Output of a DFT surrogate for possibly hypothetical materials (not first-principles results)

[ML-r2SCAN] Sr7Nb(O2)8 (I4mm), (001) surface: specific surface energy = 0.42 J/m²
[ML-r2SCAN] yttrium copper silicide (Y2CuSi2) (C2/m): B0 = 97 GPa
[ML-r²SCAN+rVV10] Cr(110)/1L-SnO: unrelaxed work of adhesion = 1.83 J/m²
[ML-r²SCAN+rVV10] amorphous Ge71Ti17Na12 oxide (remark: a learned potential made the glass): density = 3.77 g cm⁻³
[an ML model of a dielectric-dependent hybrid + SOC] LaScO3/Ba0.5Sr0.5Hf0.25Ti0.75O3 heterostructure, coherently strained to (001)-oriented LaGa0.75Sc0.25O3 (remark: this method failed a lab check): valence band step from Ba0.5Sr0.5Hf0.25Ti0.75O3 to LaScO3 = -0.01 eV
[ML-r2SCAN] amorphous Si48La48Sr4 oxide (remark: a learned potential made the glass): predicted band gap including tail states = 4.51 eV
[ML-r²SCAN+rVV10] a-(SnO2)0.68(SiO2)0.32 (remark: a learned potential made the glass): Young's modulus E = 94 GPa
[ML-r²SCAN+D3] a-As31Te69 (at.%) (remark: a learned potential made the glass): predicted band gap excluding tail states = 0.93 eV
[ML-r2SCAN] Mn-Pt-Ga compound Mn2PtGa (P4/nmm): plasma frequency ωp = 3.61 eV
[ML-r²SCAN+rVV10] orthorhombic Ba2ZnAs2(010) grown on hexagonal YGa2(0001) (remark: this method failed a lab check): work of separation (WoS) = 1.32 J/m²
[ML-r2SCAN] Ag-Ga-Al compound AgGa3Al6 (Cmc21), (1 1 0) surface: r2SCAN-calculated adsorption energy E_ads for NH3 = -0.86 eV
[ML-r2SCAN] thulium magnesium ruthenium oxide (Tm2MgRuO6) (Imm2) (remark: 4f levels left out): predicted bandgap energy = 0.31 eV
[ML-r²SCAN+rVV10 with HSE06 band edges] R-3 ZnPdF6(01-12) on Fm-3m SrSe(100): valence band step from SrSe to ZnPdF6 = -3.05 eV
[ML-r2SCAN] (Al,Yb)Ox-inserted amorphous SiO2/HfO2 (inserted cations: 50% Al, 50% Yb) (remark: a learned potential made the glass; this method failed a lab check; the HfO2 is largely crystalline): ΔVT = -0.084 V
[ML-r²SCAN+rVV10] Ni-Zn compound Ni5Zn (C2/m), (1 0 0) surface: specific surface energy = 2.50 J/m²
[ML-r²SCAN+rVV10] a-(SrO)0.62(In2O3)0.17(GeO2)0.211 (remark: a learned potential made the glass): Young's modulus E = 65 GPa
[ML-r2SCAN] Ba2Sr2Hf3Zr2Cl2O13 (P1): r2SCAN electronic dielectric constant = 4.06
[ML-r2SCAN] I in Ru at 500 K: intergranular segregation free energy = -1.46 eV
[ML-r2SCAN] amorphous Y54Se35Ti11 oxynitride with 14% N (remark: a learned potential made the glass): energy of formation (E_form) = -2.71 eV per atom
[ML-r2SCAN] Ga2 K3 Nb3 O12 (P-62m): static relative permittivity = 52.1
[ML-r²SCAN+rVV10] amorphous Hf45Al33Fe22 oxynitride with 17% N (remark: a learned potential made the glass): density = 7.07 g cm⁻³
[an ML model of a dielectric-dependent hybrid + SOC] SrTiO3/Ca0.5Pb0.5Sn0.25Ti0.75O3 heterostructure, coherently strained to (001)-oriented Ba0.5Pb0.5TiO3 (remark: this method failed a lab check): conduction band step from SrTiO3 to Ca0.5Pb0.5Sn0.25Ti0.75O3 = 0.01 eV
[ML-r2SCAN] Li-Zn-Ga compound Li4ZnGa2 (R-3m): formation energy from the elements = -0.29 eV per atom
[ML-r2SCAN] B1 O2 (C2): shear modulus μ = 18.9 GPa
[ML-HSE06 + SOC] InGaN (In content 25%)/AlGaN (Al content 12.5%) heterostructure, coherently strained to (0001)-oriented In0.0625Ga0.9375N (remark: this method failed a lab check): valence band step from Al0.125Ga0.875N to In0.25Ga0.75N = 0.34 eV
[ML-r2SCAN] Sr2GaTaO6 (P2/m), neutral O vacancy, O-rich: energy of formation = 5.90 eV
[ML-r²SCAN+rVV10 with HSE06 band edges] orthorhombic RuP2(101) on a cubic ZnSe(110) substrate: valence band step from ZnSe to RuP2 = 0.80 eV
[ML-r²SCAN, quasi-harmonic to first order] lutetium digermanate (R-3m): r2SCAN-calculated average linear thermal expansivity at T = 300 K = 5.2 ppm/K
[ML-r2SCAN] platinum aluminum germanide (Pt5AlGe) (P4/mmm): plasma frequency ωp = 4.53 eV
[ML-PBEsol] Al-In-Sn compound Al24In7Sn (Pm-3m): bulk resistivity at room temperature = 6.7 μΩ·cm
[ML-r²SCAN+rVV10 with HSE06 band edges] monolayer BiOI on AuAl2(111) (remark: this method failed a lab check): Schottky barrier Φn = -0.55 eV
[ML-r2SCAN] DyAgIn2 (I4/mmm): plasma frequency ωp = 4.82 eV